Estimates for ideal, clean interfaces

formula; theory; remark; work of separation [J/m²]
InBi (001) (P4/nmm)/YPt2 (100) (Fd-3m); ML-predicted r²SCAN+rVV10; -; 1.9
Pm-3m TmAu(100) on Pbcn W2C(010); ML-predicted r²SCAN+rVV10; -; 4
WB (001) (I4_1/amd)/RuO2 (110) (P4_2/mnm); ML-predicted r²SCAN+rVV10; -; 2.6
TiGe2 (010) (Fddd)/K3Sb (0001) (P6_3/mmc); ML-predicted r²SCAN+rVV10; this method failed a lab check: work of separation; 0.6
W (111) (Im-3m)/BaAu2O4 (110) (I4_1/a); ML-predicted r²SCAN+rVV10; this method failed a lab check: work of separation; 3.2
Sc3InN (110) (Pm-3m)/Ge (110) (Fd-3m); ML-predicted r²SCAN+rVV10; this method failed a lab check: work of separation; 2.4
Rh (110) (Fm-3m)/CuSbS2 (001) (Pnma); ML-predicted r²SCAN+rVV10; this method failed a lab check: work of separation; 2.6
PdCoO2 (0001) (R-3m)/Hf3Si2 (110) (P4/mbm); ML-predicted r²SCAN+rVV10; -; 6
I-4 Ni3P(110) on Pnma Cr3C2(101); ML-predicted r²SCAN+rVV10; -; 3.5
LaGa2 (10-11) (P6/mmm)/CoSn2 (100) (I4/mcm); ML-predicted r²SCAN+rVV10; -; 1.8
Cmcm CaTi2O4(010) on Pmn21 Cu2CdGeS4(110); ML-predicted r²SCAN+rVV10; this method failed a lab check: work of separation; 1.7
Ta5B6 (010) (Cmmm)/KBr (110) (Fm-3m); ML-predicted r²SCAN+rVV10; this method failed a lab check: work of separation; 0.6
SrSi6N8 (010) (Imm2)/CaMg2Bi2 (0001) (P-3m1); ML-predicted r²SCAN+rVV10; -; 1.2
V (110)/MoC (10−10) (tungsten carbide structure); ML-predicted r²SCAN+rVV10; this method has passed no lab check, and failed one on pairs that react; 6.8
Pt2Ge3 (001) (Pnma)/Ru (0001) (P6_3/mmc); ML-predicted r²SCAN+rVV10; -; 3.3
Nb2AlC (0001) (P6_3/mmc)/PtSe2 (0001) (P-3m1); ML-predicted r²SCAN+rVV10; -; 2.6
ZnSe (110) (F-43m)/CdSnP2 (110) (I-42d); ML-predicted r²SCAN+rVV10; -; 1.3
Cmmm BiTi8O7(010) on P4/nmm TaMoN(001); ML-predicted r²SCAN+rVV10; -; 2
CoPt (100) (P4/mmm)/Ru2Si (010) (Pnma); ML-predicted r²SCAN+rVV10; -; 4.3
MgH2 (110) (P4_2/mnm)/Li2Se (110) (Fm-3m); ML-predicted r²SCAN+rVV10; -; 0.5
FePt (101) (P4/mmm)/ZnAs (010) (Pbca); ML-predicted r²SCAN+rVV10; this method failed a lab check: work of separation; 1.9
Ca3WO6 (10-1) (P2_1/c)/AgBr (110) (Fm-3m); ML-predicted r²SCAN+rVV10; -; 0.9
I4/mmm Pt2Si(101) on Pm-3n V3Sb(111); ML-predicted r²SCAN+rVV10; -; 4.1
MoN (10-10) (P6_3mc)/BaSrTi2O6 (110) (I4mm) [perovskite (100)]; ML-predicted r²SCAN+rVV10; this method failed a lab check: work of separation; 2.2